formula  symmetry  method  reflectance (λ = 650 nm) [%]
Al2Ga9Ni3  Immm  ML-r2SCAN  67.2